## Hf8O13 (space group C2/m)
ML-DFT-r2SCAN results
shear modulus: 90 GPa

## Fe3Se (space group Pmmn), (100) surface
ML-r2SCAN+D4 results
work function: 4.5 eV